Machine-learning estimates, not calculations

compound  space group  case  functional  hopping barrier for long-range diffusion [eV]
ZrO2  P42/nmc  diffusing Ar interstitials with charge 0, tetragonal  ML-estimated r2SCAN  1.23
SiC  F-43m  Co interstitial, q = +1, 3C  ML-r2SCAN  2.76